Estimates for ideal, clean interfaces

| Crystal | Method | Remark | Result |
|---|---|---|---|
| C15 LuIr2(110) with a bcc Li(100) overlayer | ML-r2SCAN+rVV10 | - | work of interfacial separation 2.85 J/m^2 |
| CoAl(110) on polar orthorhombic hafnia-type HfO2(100) | ML-r2SCAN+rVV10 | this method failed a lab check: a work of adhesion's change between two substrates | work of separation (WoS) 1.48 J/m^2 |
| L12 HfIr3(100) with a hexagonal Zn(0001) overlayer | ML-r2SCAN+rVV10 | - | work of interfacial separation 4.14 J/m^2 |
| Pm-3n Nb3Pt(110) on Pm-3m NiAl(110) | ML-r2SCAN+rVV10 | - | work of interfacial separation 3.87 J/m^2 |
| cubic LiCl(100) with a hexagonal Yb3Si5(10-11) overlayer | ML-r2SCAN+rVV10 | this method failed a lab check: work of separation | work of interfacial separation 0.53 J/m^2 |
| hexagonal NbSe2(0001) with a CsCl-type NdHg(111) overlayer | ML-r2SCAN+rVV10 | - | work of interfacial separation 1.91 J/m^2 |
| spinel Mg2GeO4(111) with a tetragonal AgGaS2(103) overlayer | ML-r2SCAN+rVV10 | - | work of interfacial separation 1.59 J/m^2 |
| cubic PbTe(110) with a tetragonal TaTe4(100) overlayer | ML-r2SCAN+rVV10 | this method failed a lab check: work of separation | work of interfacial separation 0.45 J/m^2 |